Estimates, from a fitted model

Columns: ML-estimated ΔH_f [eV atom⁻¹]; ML-estimated volume per atom V₀ [Å^3]
GdTh -0.04, 33.0
ThCo2 (#227) -0.25, 16.41
NaRaF3 -3.66, 16.40
NpFeSe4 -0.91, 22.8
U4Pb (#194) -0.04, 23.5
U4Mg3 0.05, 24.5
AmHgI5 -0.99, 41.2
Cd13Po -0.05, 23.0